Values estimated by a neural network:

## inverse spinel nickel manganite (Imma)
ML-r2SCAN+U results
Debye temperature of the mean phonon frequency: 701 K